# Values estimated by a neural network (not simulated directly)

Calculations on S substituting for P (SP) in IrP<sub>2</sub> (space group P2<sub>1</sub>/c, no. 14) with ML-r2SCAN with HSE06 band edges (remark: further charges may be stable) yield an ε(0/+) − E<sub>v</sub> of 1.13 eV.